Estimates for ideal, clean interfaces

ML-estimated r2SCAN+rVV10 predicts that D03 LaMg3(100) on a cubic BaF2(111) substrate (remark: this method failed a lab check: work of separation) has an interface separation energy of 0.63 J m⁻².

ML-estimated r2SCAN+rVV10 predicts that cubic ScPt3(111) on a hexagonal Pt2B(0001) substrate has an interface separation energy of 4.09 J m⁻².

ML-estimated r2SCAN+rVV10 predicts that hexagonal Hf(0001) on a trigonal Sc2C(0001) substrate has an interface separation energy of 3.15 J m⁻².

ML-estimated r2SCAN+rVV10 predicts that Pm-3m TaIr3(100) on Pnma FeB(210) has an interface separation energy of 5.53 J m⁻².